Surrogate-model predictions

According to ML-r²SCAN+rVV10, SrSnO3(010) on AlGaAs2(100) [zincblende (110)] has a work of separation (WoS) of 1.95 J m-2.
At the ML-r²SCAN+rVV10 level, Cu(110) on SrPd2(100) shows a work of separation (WoS) of 2.43 J m-2.
According to ML-r²SCAN+rVV10, Fm-3m DyH2(111) on Pm-3n Cr3Si(111) has a work of separation (WoS) of 3.1 J m-2.
At the ML-r²SCAN+rVV10 level, Cd(0001) on Y3Ge5(010) shows a work of separation (WoS) of 1.18 J m-2.
At the ML-r²SCAN+rVV10 level, TaB2(0001) on LaCuO3(11-20) shows a work of separation (WoS) of 5.72 J m-2.
At the ML-r²SCAN+rVV10 level, Pnma SrSnO3(010) on F-43m GaP(110) shows a work of separation (WoS) of 1.17 J m-2.
At the ML-r²SCAN+rVV10 level, the Pd(001)–ZnTiO3(10−14) interface (remark: this method failed a lab check: a work of adhesion's change between two substrates) shows an interfacial cleavage energy of 1.24 J m-2.
At the ML-r²SCAN+rVV10 level, TiB2(0001) on BaAu2O4(110) (remark: this method failed a lab check: work of separation) shows a work of separation (WoS) of 6.13 J m-2.
At the ML-r²SCAN+rVV10 level, HoTl(100) on Cu(110) shows a work of separation (WoS) of 3.25 J m-2.
At the ML-r²SCAN+rVV10 level, Ti3AlC(110) on XeF4(10-2) (remark: this method failed a lab check: work of separation) shows a work of separation (WoS) of 9.69 J m-2.
At the ML-r²SCAN+rVV10 level, Lu2Sn2O7(110) on KH(110) shows a work of separation (WoS) of 1.26 J m-2.
At the ML-r²SCAN+rVV10 level, Bi3Se4(0001) on Nb4AlC3(0001) shows a work of separation (WoS) of 3.05 J m-2.
According to ML-r²SCAN+rVV10, Os(0001) on W2B(211) has a work of separation (WoS) of 5.87 J m-2.
At the ML-r²SCAN+rVV10 level, ScB2(0001) on VB2(10-11) shows a work of separation (WoS) of 4.36 J m-2.
At the ML-r²SCAN+rVV10 level, InGaSb2(001) [zincblende (100)] on Cu2CdSnS4(001) shows a work of separation (WoS) of 0.52 J m-2.
At the ML-r²SCAN+rVV10 level, Gd2BiO2(001) on TaB(111) shows a work of separation (WoS) of 2.71 J m-2.
At the ML-r²SCAN+rVV10 level, NdCd(100) on BaZrO3(100) (remark: this method failed a lab check: work of separation) shows a work of separation (WoS) of 1.68 J m-2.
At the ML-r²SCAN+rVV10 level, Nb3Au(100) on MgS(100) (remark: this method failed a lab check: work of separation) shows a work of separation (WoS) of 1.48 J m-2.
At the ML-r²SCAN+rVV10 level, Nb3Ge(110) on SrBi2O4(100) (remark: this method failed a lab check: work of separation) shows a work of separation (WoS) of 1.59 J m-2.
According to ML-r²SCAN+rVV10, CoSi2(111) on Y3TaO7(110) (remark: this method failed a lab check: work of separation) has a work of separation (WoS) of 2.14 J m-2.
According to ML-r²SCAN+rVV10, P-3m1 CaZn2As2(10-11) on P-3m1 Nd2O2Se(01-11) has a work of separation (WoS) of 1.05 J m-2.
At the ML-r²SCAN+rVV10 level, Pbam Ca2SnO4(010) on Pnnm OsSb2(110) shows a work of separation (WoS) of 1.03 J m-2.
According to ML-r²SCAN+rVV10, the TiN(001)–OsB2(110) interface (remark: this method has passed no lab check, and failed one on pairs that react) has an interfacial cleavage energy of 2.07 J m-2.
According to ML-r²SCAN+rVV10, MgCl2(0001) on Ag2O3(010) has a work of separation (WoS) of 0.31 J m-2.
According to ML-r²SCAN+rVV10, Pm-3m LaMg(110) on Pbam PbZrO3(001) (remark: this method failed a lab check: work of separation) has a work of separation (WoS) of 1.56 J m-2.
According to ML-r²SCAN+rVV10, Ru7B3(10-10) on InI(010) (remark: this method failed a lab check: work of separation) has a work of separation (WoS) of 1.62 J m-2.
At the ML-r²SCAN+rVV10 level, I4/mmm TiGa3(001) on P-3m1 Ta2C(0001) shows a work of separation (WoS) of 4.6 J m-2.
According to ML-r²SCAN+rVV10, the Pd(111)–Ti-ended Ti2GaC(0001) interface (remark: this method has passed no lab check, and failed one on pairs that react) has an interfacial cleavage energy of 5.54 J m-2.
According to ML-r²SCAN+rVV10, NbB2(0001) on 6H SiC(0001)A (remark: this method failed a lab check: work of separation) has a work of separation (WoS) of 5.16 J m-2.
At the ML-r²SCAN+rVV10 level, Fd-3m YIr2(100) on I4/mmm TiAl3(001) shows a work of separation (WoS) of 4.64 J m-2.
According to ML-r²SCAN+rVV10, LaCuO2(01-12) on CsCuO(110) has a work of separation (WoS) of 0.61 J m-2.
At the ML-r²SCAN+rVV10 level, Nb21S8(100) on CuAu3(110) shows a work of separation (WoS) of 2.88 J m-2.